Machine-learning estimates, not calculations

NiSb₂(101) grown on Y₄C₅(010) | ML-estimated r²SCAN+rVV10 | W_sep: 1.87 J/m²
TiSe(101̄0) grown on SrMg₂Sb₂(0001) | ML-estimated r²SCAN+rVV10 (remark: this method failed a lab check: work of separation) | W_sep: 0.43 J/m²
tetragonal YSi₂(101) grown on PtS(101) | ML-estimated r²SCAN+rVV10 (remark: this method failed a lab check: work of separation) | W_sep: 2.14 J/m²
ZnSnAs₂(100) grown on CaZrO₃(010) | ML-estimated r²SCAN+rVV10 | W_sep: 1.13 J/m²